These calculated values have been blurred a little, so none is exact.

Modelling diffusion of the Sn_Ti-V_Ti complex in titanium disilicide (TiSi2) (Fddd, C54) with approximate r²SCAN, one finds that the peak energy of the highest guest-atom jump is 0.79 eV.
Estimated metastable trap depth E_c − E_t (-/0) for the Sc–Y complex (Sc_Hf–Y_Hf) in polar orthorhombic hafnia (Pca21) (remark: the host may rearrange around Sc_Hf–Y_Hf(0)) (approximate HSE): 5.91 eV.
Checked the approximate r²SCAN migration barrier for 3D percolation for La interstitial migration in STO (SrTiO3) (I4/mcm, tetragonal, triply positive) (remark: In r2SCAN a form with the displaced host atom further from the guest, or the host further rearranged, lies up to 0.8 eV below the lowest compact form) and got 2.00 eV.
The short answer is that the approximate HSE06 + SOC segregation energy relative to the bulk for the a-Ti0.50Si0.50/Si contact with Si-site Se in the film (wide sample #4, site #2, neighbors 5 × Ti, 2 × Si) is about -1.6 eV.
Question: For the ThO2(110)–Cu(111) interface (remark: this method failed a lab check: a work of adhesion's change between two substrates), what is the work of separation (WoS) in approximate r²SCAN+rVV10? Answer: 1.1 J m-2.
In this work, the energy of vacancy formation for diffusion of the Zr_Ru-V_Ru complex in ruthenium metal (Ru) (P63/mmc, hcp) at the approximate r²SCAN level is about 2.70 eV.
Note that the approximate r²SCAN (VASP, relaxed) segregation energy relative to the bulk for P for Ge in the film (site 11, with 6 Ti and 2 Si as neighbours) at a contact of amorphous Ti0.50(Si,Ge)0.50 on Si0.5Ge0.5, sample 10 is -1.22 eV.
Q: What is the approximate HSE trap level E_t − E_v (-/0) for the O–vacancy complex (O_As–V_Ga) in zinc blende gallium(III) arsenide? A: -0.2 eV.
When ZrO2 with a crystalline Ti3WN4 overlayer, with 4.5 interfacial O atoms per nm² (remark: a learned potential made the glass) is treated with approximate r²SCAN, the work of separation with slabs frozen at the interface geometry is 4.35 J m-2.
For the peak energy of the highest guest-atom jump of F migration by the vacancy mechanism in ZrSiO4 (I41/amd, zircon-type, on O's site, paired with a vacancy of O, charge +1) (remark: At the highest saddle the closed shell isn't the lowest electronic state), approximate HSE yields 3.50 eV.
For the C–Cu complex (C_O–Cu_i) in monoclinic hafnia (P21/c) (remark: a level of C_O–Cu_i may be missing), we find the approximate r²SCAN binding energy E_b (positive = bound) for (C_O-Cu_i)^{-} from C_O^{2-} + Cu_i^{+} to be 1.55 eV.
When a Σ13(320) grain boundary in rhodium with nitrogen replacing the host atom at the compressed site is treated with approximate r²SCAN (VASP, on a learned potential's structure, coarse mesh), the per-defect segregation energy is about 0.30 eV.
This section concerns Rh alloyed with K (T = 900 K), whose segregation energy at the most favourable site in approximate r²SCAN is -2.05 eV.
The approximate r²SCAN+rVV10 with HSE06 band edges value of the electron barrier from BaTiO3 into BaTe2 for tetragonal BaTe2(112) on rhombohedral BaTiO3(11-20) is about 0.4 eV.
For the S–vacancy complex (S_O–V_O) in monoclinic hafnia (P21/c) (remark: a level of S_O–v_O may be missing), we find the approximate r²SCAN binding energy E_b (positive = bound) for (S_O-V_O)^{2+} from S_O^{0} + V_O^{2+} to be 1.63 eV.
Our approximate r²SCAN estimate of the solute–vacancy binding energy E_b (E_b > 0 for attraction) for diffusion of the Cu_Ru-V_Ru complex in ruthenium metal (Ru) (P63/mmc, hcp) is about 0.18 eV.
What does approximate r²SCAN+rVV10 with HSE06 band edges give for the electron barrier from KMgH3 into BaCu2Se2 of orthorhombic BaCu2Se2(100) on perovskite KMgH3(110)? 0.7 eV.
With the approximate HSE functional, the metastable trap depth E_c − E_t (0/+) for the N–S complex (N_C–S_C) in cubic diamond (carbon) works out to 0.92 eV.
